Learned estimates of DFT results.

## ScTaPbS5 (scandium tantalum lead sulfide) (P-3m1)
ML-r2SCAN and r2SCAN+rVV10 results
high-frequency dielectric constant ε_∞: 10